These calculated values have been blurred a little, so none is exact

Compound	System	Method	Association energy for F_{O}^× + Hf_{Al}′ → (F_{O}–Hf_{Al})′ (positive if bound) [eV]
θ-Al2O3	F_{O}–Hf_{Al} complex	approximate HSE06	1.76